Estimated by a model fitted to DFT

compound; method; remark; result
orthorhombic GdAlO3(001)/cubic RbI(110); estimated r2SCAN+rVV10; -; interface separation energy 0.4 J/m2
cubic Fe3Si(100)/hexagonal WC(10-10); estimated r2SCAN+rVV10; -; interface separation energy 6 J/m2
cubic TiN(100)/cubic FeNi3(111); estimated r2SCAN+rVV10; -; interface separation energy 2.4 J/m2
hexagonal Ti2AlN(0001)/trigonal Ba3MgNb2O9(0001); estimated r2SCAN+rVV10; this method failed a lab check: work of separation; interface separation energy 1.9 J/m2
Na(110) on In2O3(11−20) (corundum structure); estimated r2SCAN+rVV10; this method failed a lab check: a work of adhesion's change between two substrates; work of interfacial separation per unit area 1.5 J/m2
Zr(0001) on RhSi(110) (FeSi structure); estimated r2SCAN+rVV10; this method has passed no lab check, and failed one on pairs that react; work of interfacial separation per unit area 4 J/m2
cubic Mo3Ge(100)/cubic Co2MnSn(111); estimated r2SCAN+rVV10; -; interface separation energy 4.7 J/m2
monoclinic CoGe(001)/cubic Pd(110); estimated r2SCAN+rVV10; -; interface separation energy 4 J/m2